ML estimates for materials that may not exist (not first-principles results).

Calculations on amorphous Ge32C12Se40Te16 with ML-r2SCAN+rVV10 (remark: a learned potential made the glass) yield a formation energy of -0.09 eV/atom. Calculations on amorphous Al0.34La0.33Si0.33O1.665 with ML-r2SCAN+rVV10 (remark: a learned potential made the glass) yield a formation energy of -3.36 eV/atom. Calculations on amorphous Si0.6Hf0.21Ta0.15Ge0.04OxNy (N/(N+O) = 0.26) with ML-r2SCAN+rVV10 (remark: a learned potential made the glass) yield a formation energy of -2.51 eV/atom. With ML-r2SCAN+rVV10, we obtain for amorphous Si85Mg15 oxynitride with 15% N (remark: a learned potential made the glass) a formation energy of -2.63 eV/atom.